Surrogate-model predictions

| crystal | method | remark | work of separation [J/m²] |
|---|---|---|---|
| Ta3B2 (110) on Y2SiO5 (20-1) | estimated r2SCAN+rVV10 | this method failed a lab check: work of separation | 1.8 |
| In6WO12 (0001) on Na2S (111) | estimated r2SCAN+rVV10 | - | 0.6 |